Neural-network predictions for materials that may not exist:

When Sr4Se3 in R-3m, No. 166 is calculated with ML-r2SCAN+rVV10 (remark: without LO-TO splitting), the highest optical phonon frequency at Γ is 173 cm^-1. We ran ML-r2SCAN+rVV10 on a neutral Ag vacancy (V(Ag)) in Ag2ZnSiTe2S2 in C2, No. 5 (Ag-rich) and found that its formation energy is 0.4 eV. We ran ML-r2SCAN on a (110)-oriented HfPt5Al2 surface in I4/mmm, No. 139 and found that its vacuum work function is 4.9 eV. When In3As5O12 in I-43m, No. 217 is calculated with ML-r2SCAN, the formation energy is -1.5 eV atom⁻¹. When Y2Ni6Sb3 in P2_1, No. 4 is calculated with ML-PBEsol+SOC, the intrinsic resistivity at 300 K is 97 μΩ-cm. We ran ML-HSE06 on a F vacancy (V(F)) in NiF2 in Pbcn, No. 60 (remark: further charges may be stable) and found that its acceptor ionization energy (-/0) is 4.8 eV. When CeAlBO5 in P21/c is calculated with ML-r2SCAN (remark: without LO-TO splitting), the highest optical phonon frequency at Γ is 1072 cm^-1. We ran ML-r2SCAN on a (102)-oriented KZn4Bi3 surface in P4/mmm, No. 123 and found that its vacuum work function is 3.8 eV. When Sc5ZnRu5Rh7 in P4/mmm, No. 123 is calculated with ML-r2SCAN, the ħω_p is 4.8 eV. When amorphous (Nb2O5)0.274(SiO2)0.433(TiO2)0.293 is calculated with ML-r2SCAN+rVV10 (remark: a learned potential made the glass), the density (d) is 3.5 g/cm³. We ran ML-HSE06+SOC on a GaAsSb (Sb content 81.25%)/AlAsSb (Sb content 87.5%) heterostructure on a (001) GaSb substrate (remark: this method failed a lab check) and found that its conduction band lineup (AlAs0.125Sb0.875 measured from GaAs0.1875Sb0.8125) is 0.6 eV. When NiAuSe2 in R-3m, No. 166 is calculated with ML-r2SCAN, the predicted band gap is 0.0 eV. We ran ML-r2SCAN+rVV10 on the interface between Cu(001) and molybdenum disilicide-structured MoSi2(001) (remark: this method failed a lab check) and found that its interface separation energy is 3.4 J m-2. We ran ML-HSE06+SOC on Al0.375Ga0.625As/GaAs0.5Sb0.5 on In0.125Al0.875As(001) (remark: this method failed a lab check) and found that its conduction band lineup (GaAs0.5Sb0.5 measured from Al0.375Ga0.625As) is -0.1 eV. We ran ML-r2SCAN with HSE06 band edges on Ga on Ti's site in K2TiO3 in Cmcm (in the growth that favours it most) (remark: further charges may be stable) and found that its formation energy with the Fermi level at midgap is 0.5 eV. When Sm2SnO2S3 in Pnma, No. 62 is calculated with ML-r2SCAN, the average linear thermal expansion coefficient at 300 K is 11 ppm/°C.